Surrogate-model predictions

Formula, Method, Remark, Result
Pm-3m ErMg(111) on I4/mmm Ca4As2O(101), surrogate r2SCAN+rVV10, this method failed a lab check: work of separation, work per unit area to separate the interface into two free surfaces 1.4 J/m^2
NdPt2 (100) grown on Ti5Si3 (10-10), surrogate r2SCAN+rVV10, -, work per unit area to separate the interface into two free surfaces 3.9 J/m^2
Ca2Si (100) grown on SrCN2 (11-20), surrogate r2SCAN+rVV10, -, work per unit area to separate the interface into two free surfaces 0.8 J/m^2
BiOF (001) grown on Sb2S3 (100), surrogate r2SCAN+rVV10, -, work per unit area to separate the interface into two free surfaces 0.2 J/m^2
YPd3 (100) grown on BAs (100), surrogate r2SCAN+rVV10, this method failed a lab check: work of separation, work per unit area to separate the interface into two free surfaces 2.9 J/m^2
Mo5Si3 (100) grown on AcOCl (001), surrogate r2SCAN+rVV10, this method failed a lab check: work of separation, work per unit area to separate the interface into two free surfaces 0.8 J/m^2
LaMg3 (110) grown on TaAs (001), surrogate r2SCAN+rVV10, -, work per unit area to separate the interface into two free surfaces 3 J/m^2
P63/mmc Zr2N2S(0001) on Pnma SrCaSi(001), surrogate r2SCAN+rVV10, -, work per unit area to separate the interface into two free surfaces 1 J/m^2
Cmc21 BaZnF4(010) on Pnma ScAlO3(100), surrogate r2SCAN+rVV10, -, work per unit area to separate the interface into two free surfaces 1 J/m^2
PdCoO2 (0001) grown on InP (111)A, surrogate r2SCAN+rVV10, this method failed a lab check: work of separation, work per unit area to separate the interface into two free surfaces 3.3 J/m^2
Al(111) on TiO2(101) (rutile structure), surrogate r2SCAN+rVV10, this method failed a lab check: a work of adhesion's change between two substrates, reversible work per unit area to separate the interface into two free surfaces 1.3 J/m^2
XeF2 (101) grown on AlSb (110), surrogate r2SCAN+rVV10, -, work per unit area to separate the interface into two free surfaces 2.4 J/m^2
Mo3Ge (100) grown on Ba5Ta4O15 (0001), surrogate r2SCAN+rVV10, this method failed a lab check: work of separation, work per unit area to separate the interface into two free surfaces 1.1 J/m^2
A15 W (111) grown on Cs2TeCl6 (111), surrogate r2SCAN+rVV10, this method failed a lab check: work of separation, work per unit area to separate the interface into two free surfaces 1.8 J/m^2
Nb3Al2C (110) grown on V3Sn (110), surrogate r2SCAN+rVV10, -, work per unit area to separate the interface into two free surfaces 5.2 J/m^2
R-3m RbSmSe2(10-11) on P-3m1 SrMg2Bi2(0001), surrogate r2SCAN+rVV10, -, work per unit area to separate the interface into two free surfaces 0.5 J/m^2
I4/mcm CoSn2(101) on R3m GeTe(11-20), surrogate r2SCAN+rVV10, this method failed a lab check: work of separation, work per unit area to separate the interface into two free surfaces 0.7 J/m^2
Pm-3m Na3OCl(100) on Pmn21 Te2SO7(010), surrogate r2SCAN+rVV10, -, work per unit area to separate the interface into two free surfaces 0.6 J/m^2
P63/mmc GaSe(0001) on P42/nmc ZrO2(101), surrogate r2SCAN+rVV10, -, work per unit area to separate the interface into two free surfaces 0.4 J/m^2
Fm-3m ThSe(100) on P-421m BaTe3(001), surrogate r2SCAN+rVV10, this method failed a lab check: work of separation, work per unit area to separate the interface into two free surfaces 1.1 J/m^2
BaNbO3 (100) grown on tetragonal PbTiO3 (100), surrogate r2SCAN+rVV10, this method failed a lab check: work of separation, work per unit area to separate the interface into two free surfaces 2.9 J/m^2
LiZn (100) grown on SrSn (001), surrogate r2SCAN+rVV10, -, work per unit area to separate the interface into two free surfaces 1.2 J/m^2
Mg (0001) on a WO3 (001) substrate, surrogate r2SCAN+rVV10, this method failed a lab check: a work of adhesion's change between two substrates, reversible work per unit area to separate the interface into two free surfaces 1.9 J/m^2
PtCoO2 (0001) grown on Ir3Si4 (100), surrogate r2SCAN+rVV10, -, work per unit area to separate the interface into two free surfaces 5.7 J/m^2
HfN (100) grown on Ag2GeO3 (001), surrogate r2SCAN+rVV10, this method failed a lab check: work of separation, work per unit area to separate the interface into two free surfaces 2.4 J/m^2
P6/mmm YB2(10-11) on P-6m2 TaN(10-11), surrogate r2SCAN+rVV10, -, work per unit area to separate the interface into two free surfaces 2.9 J/m^2
Ta3S2 (010) grown on La3TaO7 (001), surrogate r2SCAN+rVV10, this method failed a lab check: work of separation, work per unit area to separate the interface into two free surfaces 0.7 J/m^2
TaC (100) grown on Li2O (111), surrogate r2SCAN+rVV10, this method failed a lab check: work of separation, work per unit area to separate the interface into two free surfaces 0.7 J/m^2
NdSe (100) grown on WB (112), surrogate r2SCAN+rVV10, -, work per unit area to separate the interface into two free surfaces 2.3 J/m^2
Pd (111) grown on As2Te3 (201), surrogate r2SCAN+rVV10, this method failed a lab check: work of separation, work per unit area to separate the interface into two free surfaces 2 J/m^2
GdVO4 (100) grown on ScAlN2 (010) [wurtzite (10-10)], surrogate r2SCAN+rVV10, -, work per unit area to separate the interface into two free surfaces 1.6 J/m^2
Mo2N (001) grown on SrS2 (001), surrogate r2SCAN+rVV10, this method failed a lab check: work of separation, work per unit area to separate the interface into two free surfaces 3 J/m^2